Task: estimate the ML-r2SCAN result for the Rh(B) alloy at 400 K.
Answer: GB segregation free energy -1.22 eV

Task: estimate the ML-r2SCAN result for the Al(Se) alloy at 400 K.
Answer: GB segregation free energy -0.94 eV

Task: estimate the ML-r2SCAN result for the Co(Ru) alloy at 500 K.
Answer: GB segregation free energy -0.23 eV

Q: What does ML-r2SCAN give for the Ni(Zn) alloy at 500 K?
A: The GB segregation free energy is -0.18 eV.

Task: estimate the ML-r2SCAN result for Mg in W at 800 K.
Answer: GB segregation free energy -0.74 eV

Task: estimate the ML-r2SCAN result for the Al(Nb) alloy at 850 K.
Answer: GB segregation free energy -0.36 eV

Task: estimate the ML-r2SCAN result for Sb in Ti at 550 K.
Answer: GB segregation free energy -0.31 eV

Task: estimate the ML-r2SCAN result for S in hcp Co at 550 K.
Answer: GB segregation free energy -0.97 eV

Q: What does ML-r2SCAN give for the Al(Tc) alloy at 650 K?
A: The GB segregation free energy is -0.27 eV.

Task: estimate the ML-r2SCAN result for the Cu(Ti) alloy at 500 K.
Answer: GB segregation free energy -0.45 eV

Q: What does ML-r2SCAN give for Bi in Pd at 550 K?
A: The GB segregation free energy is -0.42 eV.

Q: What does ML-r2SCAN give for the Cu(As) alloy at 900 K?
A: The GB segregation free energy is -0.58 eV.

Q: What does ML-r2SCAN give for the Mo(V) alloy at 800 K?
A: The GB segregation free energy is -0.01 eV.

Q: What does ML-r2SCAN give for B in Ni at 750 K?
A: The GB segregation free energy is -1.60 eV.

Task: estimate the ML-r2SCAN result for the Cu(Re) alloy at 500 K.
Answer: GB segregation free energy -0.26 eV

Q: What does ML-r2SCAN give for the Cu(Hg) alloy at 400 K?
A: The GB segregation free energy is -0.55 eV.

Q: What does ML-r2SCAN give for the Rh(Pt) alloy at 800 K?
A: The GB segregation free energy is -0.22 eV.

Task: estimate the ML-r2SCAN result for the W(S) alloy at 700 K.
Answer: GB segregation free energy -2.91 eV

Q: What does ML-r2SCAN give for As in Ni at 400 K?
A: The GB segregation free energy is -0.67 eV.

Q: What does ML-r2SCAN give for the Al(I) alloy at 750 K?
A: The GB segregation free energy is -1.77 eV.

Task: estimate the ML-r2SCAN result for the Pt(Nb) alloy at 700 K.
Answer: GB segregation free energy -0.06 eV

Task: estimate the ML-r2SCAN result for the Ta(W) alloy at 550 K.
Answer: GB segregation free energy -0.14 eV

Q: What does ML-r2SCAN give for Mg in Al at 450 K?
A: The GB segregation free energy is -0.34 eV.

Task: estimate the ML-r2SCAN result for Cl in Ta at 600 K.
Answer: GB segregation free energy -1.94 eV